# Estimates from a network trained on simulations

We ran ML-r2SCAN+rVV10 on a (001)-oriented surface of Sc2GeSe in I41/amd and found that its work function is 4.16 eV.